Neural-network predictions (not simulated directly)

the Ir(001)/In$_{2}$O$_{3}$(110) (bixbyite structure) interface was studied in ML-r²SCAN+rVV10 (remark: this method failed a lab check), where its work of separation equals 2.20 J/m².
Within ML-r²SCAN+rVV10, the Os(0001)/ZrO$_{2}$(111) (baddeleyite structure) interface (remark: this method failed a lab check) is found to have a work of separation of 1.52 J/m².
Within ML-r²SCAN+rVV10, the Cu(111)/MgF$_{2}$(101) (rutile structure) interface (remark: this method failed a lab check) is found to have a work of separation of 0.49 J/m².
Al3Sc(111) on NbN(110) (rock salt structure) was studied in ML-r²SCAN+rVV10 (remark: this method failed a lab check), where its work of separation equals 2.99 J/m².
Within ML-r²SCAN+rVV10, the V(110)/Ta$_{2}$C(01−12) (anti-CdI2 structure) interface (remark: this method failed a lab check) is found to have a work of separation of 4.46 J/m².
the TiAl(101)/ZrC(001) (rock salt structure) interface was studied in ML-r²SCAN+rVV10 (remark: this method failed a lab check), where its work of separation equals 2.63 J/m².
Within ML-r²SCAN+rVV10, the Ga(010)/C-ended MoC(0001) (tungsten carbide structure) interface (remark: this method failed a lab check) is found to have a work of separation of 3.94 J/m².
Within ML-r²SCAN+rVV10, Y(0001) on Pd2Si(11−21) (Fe2P structure) (remark: this method failed a lab check) is found to have a work of separation of 3.39 J/m².